{"formula": "Pt3In (211)", "sg": "Pm-3m, no. 221", "xc": "ML-GGA-PBEsol", "work function [eV]": 4.9}